Approximate values from a learned model for possibly hypothetical materials (not first-principles results).

ML-r2SCAN+rVV10 run on In31SnSb8As24 in R3m, #160 finished: predicted band gap = 0.00 eV
ML-DFT (r2SCAN) run on Mn4Ni3Bi8Rh9 in P-6m2, #187 finished: predicted band gap = 0.00 eV
ML-DFT (r2SCAN) run on Ra6Mg2AlSb3Ir2O18 in P-1, #2 finished: predicted band gap = 1.35 eV
ML-DFT (r2SCAN) run on Ba7Al8Zn6Ga11Ir6 in P-4m2, #115 finished: predicted band gap = 0.00 eV